Surrogate-model predictions

compound	space group	system	functional	binding energy (positive if they attract) (Nb_Hf(-3) + F_i(-1) → Nb_Hf–F_i(-4)) [eV]
HfO2	Pca2_1	interstitial F neighboring a substitutional Nb impurity at the Hf site (F_{i}–Nb_{Hf})	estimated DFT-HSE06	-0.02